potassium gadolinium tungstate(001) surface [P-1], from the bulk band edges; ML-r2SCAN; E_vac − E_VBM 6.0 eV